Surrogate-model predictions

Q: What does ML-r²SCAN+rVV10 give for NdS(100) grown on CsBr(100) (remark: this method failed a lab check: work of separation)?
A: The work of separation is 0.3 J/m².